Estimated by a model fitted to DFT

Compound & Functional & Remark & Interfacial work of separation [J m⁻²] \\
\hline
P4/mmm TiAl(101) on R-3c Al2O3(0001) & ML-estimated r2SCAN+rVV10 & this method failed a lab check: work of separation & 1.54 \\
P63/mmc MnBi(10-10) on Fm-3m Rh(111) & ML-estimated r2SCAN+rVV10 & - & 2.88 \\